Estimated by a model fitted to DFT

With ML-r2SCAN+rVV10, we obtain for P-3m1 PtSe<sub>2</sub>(0001)/P6<sub>3</sub>/mcm Ti<sub>5</sub>Si<sub>3</sub>(0001) an ideal work of separation (W<sub>sep</sub>) of 2.19 J m-2. Calculations on Nb(110) on an anti-anatase-structured Mo<sub>2</sub>N(100) substrate with ML-r2SCAN+rVV10 (remark: this method has passed no lab check, and failed one on pairs that react) yield a separation work of 4.1 J m-2.